These calculated values have been blurred a little, so none is exact

Task: estimate the approximate HSE06 result for the Cr_i defect directly beside the Zn-on-Si substitution in diamond cubic Si (space group Fd-3m).
Answer: binding energy of the neutral pair 2.17 eV

Task: estimate the approximate HSE06 result for Al occupying one Si site in the first coordination shell of substitutional Cl on the C site in 4H-SiC (space group P63mc).
Answer: complex binding energy for total charge -2 0.59 eV